Values estimated by a neural network for possibly hypothetical materials (not first-principles results):

* Ni2Te3O8 in C2/c, (021) surface: ML-RPBE E$_{ads}$ of CO (RPBE) -0.3 eV
* Fe3GaSi2 in P212121, (010) surface: ML-RPBE N adsorption energy (RPBE) -0.2 eV
* PTi (10$\bar{1}$0) in P6$_3$/mmc, No. 194: ML-r2SCAN adsorption energy E$_{ads}$ of O at the r2SCAN level -1.4 eV
* CCr$_3$N$_2$ (11$\bar{2}$1) in P$\bar{6}$2m, No. 189: an ML model of the study of adsorption in HSE06+D4 (starting from r2SCAN's structures) HSE06+D4 adsorption energy of chlorine -2.2 eV
* Cu$_3$In$_3$STi$_2$Zr$_3$ (20$\bar{3}$) in Cm, No. 8: ML-RPBE O adsorption energy (RPBE) -2.4 eV
* MoNiSi (210) in Pnma, No. 62: an ML model of the study of adsorption in HSE06 (starting from r2SCAN's structures) HSE06-calculated oxygen adsorption energy ΔE_O -0.7 eV
* Nb$_4$RhSc$_2$ (001) in I4/mmm, No. 139: an ML model of the study of adsorption in HSE06+D4 (starting from r2SCAN's structures) HSE06+D4 adsorption energy of nitrogen -3.2 eV
* Cd$_{13}$Cs (111) in Fm$\bar{3}$c, No. 226: ML-BEEF-vdW, on RPBE's structures BEEF-vdW hydrogen adsorption energy E$_{ads}$ 0.2 eV
* B$_2$C$_{14}$Ca (010) in Cmmm, No. 65: ML-RPBE S adsorption energy (RPBE) -0.7 eV
* Ba3Pt8 in Immm, (010) surface: ML-RPBE H adsorption energy (RPBE) -0.7 eV
* NiSb$_2$Ti (0001) in P$\bar{3}$m1, No. 164: ML-RPBE H adsorption energy (RPBE) 0.1 eV
* Ga15Cu4Ni2 in C2/m, (100) surface: ML-BEEF-vdW, on RPBE's structures BEEF-vdW hydrogen adsorption energy E$_{ads}$ 0.2 eV
* GaMg$_5$Sn (101) in P4/mmm, No. 123: ML-r2SCAN adsorption energy E$_{ads}$ of H at the r2SCAN level -0.3 eV
* B1 CeSb (100): ML-RPBE E$_{ads}$ of CO (RPBE) -0.5 eV
* Ac$_2$BaNb$_4$ (20$\bar{1}$) in P2$_1$/m, No. 11: ML-RPBE H adsorption energy (RPBE) -0.6 eV
* F$_6$RbU (0001) in R$\bar{3}$, No. 148: ML-r2SCAN adsorption energy E$_{ads}$ of H at the r2SCAN level 0.4 eV
* HgPb$_2$Sb$_2$ (103) in I4/mmm, No. 139: ML-RPBE O adsorption energy (RPBE) 0.8 eV
* Ag$_2$PdSr$_4$ (112) in C2/m, No. 12: ML-RPBE C adsorption energy (RPBE) 3.5 eV
* Ag$_3$CdSr$_4$ (111) in Pmm2, No. 25: ML-r2SCAN adsorption energy E$_{ads}$ of O at the r2SCAN level -1.9 eV
* AlHfV (100) in Amm2, No. 38: ML-r2SCAN r2SCAN-calculated adsorption energy E$_{ads}$ for H$_2$O -1.0 eV
* B$_8$Br$_3$Ir$_6$Tc$_2$ (001) in P$\bar{1}$, No. 2: an ML model of the study of adsorption in HSE06 (starting from r2SCAN+rVV10's structures) HSE06-calculated oxygen adsorption energy ΔE_O 1.6 eV
* Ga$_2$Nb (11$\bar{2}$1) in P6$_2$22, No. 180: ML-r2SCAN adsorption energy E$_{ads}$ of H at the r2SCAN level -0.5 eV
* Al$_2$Ga$_2$NiRh$_2$ (01$\bar{1}$5) in R$\bar{3}$m, No. 166: an ML model of the study of adsorption in HSE06+D4 (starting from r2SCAN's structures) ΔE$_{ads}$(OH) at the HSE06-D4 level -0.8 eV
* CuO$_3$Pb (01$\bar{1}$2) in R$\bar{3}$, No. 148: ML-RPBE E$_{ads}$ of CO (RPBE) -0.7 eV
* Hf2Ta3Ge4 in P21/c, (100) surface: ML-RPBE E$_{ads}$ of OOH (RPBE) 2.3 eV
* Fe$_3$S$_3$Si$_2$ (010) in P$\bar{1}$, No. 2: ML-r2SCAN adsorption energy E$_{ads}$ of H at the r2SCAN level -0.2 eV
* GaRh$_2$Sc (211) in Fm$\bar{3}$m, No. 225: ML-r2SCAN r2SCAN-calculated adsorption energy E$_{ads}$ for CO -2.2 eV
* AgGeInTe$_4$ (100) in I$\bar{4}$, No. 82: ML-RPBE E$_{ads}$ of CO (RPBE) -0.2 eV
* HfO$_4$Zr (010) in Cmmm, No. 65: an ML model of the study of adsorption in HSE06+D4 (starting from r2SCAN's structures) HSE06+D4 adsorption energy of hydrogen 0.9 eV
* AgNa$_2$PS$_4$ (001) in I$\bar{4}$2m, No. 121: an ML model of the study of adsorption in HSE06 (starting from r2SCAN's structures) H$_2$O adsorption energy (HSE06) -0.5 eV
* As$_2$Ir$_3$Li$_3$ (110) in I2$_1$3, No. 199: an ML model of the study of adsorption in HSE06+D4 (starting from r2SCAN's structures) HSE06+D4 adsorption energy of sulfur -2.1 eV
* Ca4Si2Ag16Pd in C2/m, (001) surface: ML-r2SCAN adsorption energy E$_{ads}$ of S at the r2SCAN level -1.9 eV